# Output of a DFT surrogate for materials that may not exist

At the ML-r2SCAN level, the (11-20) surface of Hg9W4Se (P63/mmc) shows an E_vac − E_F of 4.24 eV.